Estimated by a model fitted to DFT

At the ML-r2SCAN level, Pt interstitial migration in rhombohedral AlLaO3 (space group #167) (1+ charge state) shows a migration barrier of 1.89 eV.

At the ML-r2SCAN level, C migration by the vacancy mechanism in ZrSiO4 (space group I41/amd) (zircon-type, on O's site, paired with a vacancy of O, charge +2) shows a migration barrier of 2.25 eV.

At the surrogate r2SCAN level, Ge interstitial migration in zinc-blende BN (space group #216) (2+ charge state) shows a migration barrier of 2.72 eV.

At the surrogate r2SCAN level, Te interstitial migration in ordered ferroelectric HfO4Zr (space group #7) (2- charge state) shows a migration barrier of 1.19 eV.

At the ML-HSE06 level, Y interstitial migration in monoclinic O2Zr (space group #14) (3+ charge state) shows a migration barrier of 2.14 eV.

According to estimated r2SCAN, diffusion of the N(Ti)-V(Ti) complex in C54 Si2Ti (space group #70) has a migration barrier of 3.86 eV.

At the ML-predicted HSE06 level, S migration by the interstitial mechanism in InGaZnO4 (space group P2/m) (ordered crystalline, charge -2) shows a migration barrier of 1.16 eV.

At the ML-estimated HSE06 level, diffusion of the As(O)-V(O) complex in zircon-type HfO4Si (space group #141) (1+ charge state) shows a migration barrier of 2.77 eV.

At the surrogate r2SCAN level, diffusion of the Re(Ga)-V(Ga) complex in zinc-blende GaSb (space group #216) (2+ charge state) shows a migration barrier of 1.89 eV.

At the ML-r2SCAN level, Cl interstitial migration in diamond-cubic Si (space group #227) (1- charge state) shows a migration barrier of 1.2 eV.

According to ML-estimated r2SCAN, diffusion of the Sc(C)-V(C) complex in rock-salt CTi (space group #225) has a migration barrier of 4.96 eV.

At the ML-estimated r2SCAN level, diffusion of the Zr(Zn)-V(Zn) complex in wurtzite OZn (space group #186) (2- charge state) shows a migration barrier of 1.53 eV.

At the ML-r2SCAN level, Ga interstitial migration in rutile O2Ti (space group #136) (1+ charge state) shows a migration barrier of 0.83 eV.

At the ML-estimated r2SCAN level, Ru interstitial migration in zinc-blende AsB (space group #216) (2+ charge state) shows a migration barrier of 2.47 eV.

According to ML-r2SCAN, S interstitial migration in diamond-cubic C (space group #227) (2- charge state) has a migration barrier of 3.87 eV.

According to ML-predicted r2SCAN, diffusion of the Na(N)-V(N) complex in rock-salt NTi (space group #225) has a migration barrier of 3.52 eV.

According to surrogate r2SCAN, I migration by the interstitial mechanism in CdTe (space group F-43m) (zinc-blende, charge +1) has a migration barrier of 0.7 eV.

According to ML-predicted r2SCAN, Mn migration by the interstitial mechanism in ZnTe (space group F-43m) (zinc-blende, charge +1) has a migration barrier of 0.43 eV.

According to surrogate r2SCAN, diffusion of the Ge(Si)-V(Si) complex in fluorite-type NiSi2 (space group #225) has a migration barrier of 1.59 eV.

At the ML-estimated r2SCAN level, He migration by the interstitial mechanism in AlAs (space group F-43m) (zinc-blende, charge 0) shows a migration barrier of 0.82 eV.

At the ML-r2SCAN level, Sb interstitial migration in orthorhombic F3Y (space group #62) (5+ charge state) shows a migration barrier of 2.42 eV.

At the ML-estimated r2SCAN level, diffusion of the Cl(O)-V(O) complex in hexagonal La2O3 (space group #164) (3+ charge state) shows a migration barrier of 1.42 eV.

According to ML-predicted r2SCAN, N interstitial migration in bixbyite O3Y2 (space group #206) (1+ charge state) has a migration barrier of 1.63 eV.

At the surrogate r2SCAN level, diffusion of the F(As)-V(As) complex in zinc-blende AsGa (space group #216) (3+ charge state) shows a migration barrier of 2.31 eV.